# Learned estimates of DFT results

We ran ML-r2SCAN with HSE06's shift on amorphous Ge25Sb26Se49 (remark: a learned potential made the glass; this method failed a lab check) and found that its estimated Tauc gap is 0.85 eV.
We ran ML-r2SCAN with HSE06's shift on amorphous Te89Ti11 oxide (remark: a learned potential made the glass; this method failed a lab check) and found that its estimated Tauc gap is 3.53 eV.
We ran ML-r2SCAN with HSE06's shift on amorphous Ta51Fe36W13 oxide (remark: a learned potential made the glass; this method failed a lab check) and found that its estimated Tauc gap is 4.18 eV.
When amorphous 25.5Nb$_2$O$_5$-48.3SiO$_2$-12.4La$_2$O$_3$-13.8TiO$_2$ (mol%) is calculated with ML-r2SCAN with HSE06's shift (remark: a learned potential made the glass; this method failed a lab check), the estimated Tauc gap is 4.46 eV.
We ran ML-r2SCAN with HSE06's shift on a-Si$_{0.34}$Hf$_{0.31}$La$_{0.2}$Al$_{0.15}$O$_{0.801}$N$_{0.683}$ (remark: a learned potential made the glass; this method failed a lab check) and found that its estimated Tauc gap is 3.94 eV.
When amorphous 67.5TiO$_2$-18.5Nb$_2$O$_5$-13.9Al$_2$O$_3$ (mol%) is calculated with ML-r2SCAN with HSE06's shift (remark: a learned potential made the glass; this method failed a lab check), the estimated Tauc gap is 4.12 eV.
When amorphous Ge93Al7 oxide is calculated with ML-r2SCAN with HSE06's shift (remark: a learned potential made the glass; this method failed a lab check), the estimated Tauc gap is 4.83 eV.
When amorphous La38P29Si21Hf12 oxide is calculated with ML-r2SCAN with HSE06's shift (remark: a learned potential made the glass; this method failed a lab check), the estimated Tauc gap is 6.39 eV.
We ran ML-r2SCAN with HSE06's shift on amorphous 45CaO-29ZrO$_2$-26SiO$_2$ (mol%) (remark: a learned potential made the glass; this method failed a lab check) and found that its estimated Tauc gap is 5.57 eV.
We ran ML-r2SCAN with HSE06's shift on amorphous Ge31S23Se46 (remark: a learned potential made the glass; this method failed a lab check) and found that its estimated Tauc gap is 1.77 eV.
We ran ML-r2SCAN with HSE06's shift on a-Al$_{29}$Se$_{71}$ (remark: a learned potential made the glass; this method failed a lab check) and found that its estimated Tauc gap is 1.96 eV.
We ran ML-r2SCAN with HSE06's shift on a-Zr$_{0.97}$La$_{0.03}$O$_{0.738}$N$_{0.832}$ (remark: a learned potential made the glass; this method failed a lab check) and found that its estimated Tauc gap is 2.92 eV.